Estimated by a model fitted to DFT

## AlGaAs₂ (100) [zincblende (110)]/BaMoO₄ (001) junction
estimated r2SCAN+rVV10 results
interfacial work of separation: 0.86 J m-2

## Fd-3m ZnAl2O4(110) on P-43m Cu3VSe4(110)
estimated r2SCAN+rVV10 results
interfacial work of separation: 1.02 J m-2

## VP (101̄0)/Hf₅Te₄ (110) junction
estimated r2SCAN+rVV10 results
interfacial work of separation: 1.2 J m-2

## TiRu (111)/WC (112̄0) junction
estimated r2SCAN+rVV10 results
interfacial work of separation: 4.57 J m-2

## Cu₃Al (100)/PbSb₂O₆ (101̄1) junction
estimated r2SCAN+rVV10 results
remark: this method failed a lab check: work of separation
interfacial work of separation: 1.82 J m-2

## Pb (111) bonded to Sr-terminated SrSnO₃ (010) (orthorhombic perovskite structure)
estimated r2SCAN+rVV10 results
remark: this method failed a lab check: a work of adhesion's change between two substrates
interfacial work of separation: 0.65 J m-2

## Cr₂O₃ (0001)/SrF₂ (111) junction
estimated r2SCAN+rVV10 results
interfacial work of separation: 0.82 J m-2

## Ti₂GaC (0001)/PtSb (101̄0) junction
estimated r2SCAN+rVV10 results
interfacial work of separation: 3.37 J m-2